Estimated by a model fitted to DFT

{"formula": "m-zirconia", "case": "complex of La on the Zr site and interstitial vanadium", "xc": "ML-HSE06", "binding energy (positive if they attract) (La_Zr(-1) + vanadium_i(+2) → La_Zr–vanadium_i(+1)) [eV]": 0.67}
{"formula": "hexagonal lanthanum oxide", "sg": "P-3m1, trigonal", "case": "diffusion of La-site Cd via La vacancies, net charge -4", "xc": "surrogate HSE06", "migration barrier [eV]": 1.44}
{"formula": "baddeleyite-type hafnium oxide", "case": "P-Ta pair (P_O–Ta_Hf)", "xc": "ML-estimated HSE06", "binding energy (positive if they attract) (P_O(-1) + Ta_Hf(+1) → P_O–Ta_Hf(0)) [eV]": 0.72}
{"formula": "ordered Hf0.5Zr0.5O2", "sg": "Pc, monoclinic", "case": "Mg-Ta pair (Mg_Zr–Ta_Hf), an ordered alloy", "xc": "ML-HSE06", "binding energy (positive if they attract) (Fermi level at mid-gap) [eV]": 0.47}